ML estimates for known or invented materials:

Crystal & Space group & Functional & Predicted energy band gap [eV] \\
\hline
Cu2NiS3 & P21/m & ML-HSE06 & 0.0 \\